Surrogate-model predictions for possibly hypothetical materials:

[ML-r2SCAN meta-GGA] Pt3In on GaN(10-10): interfacial energy = 1.2 J/m2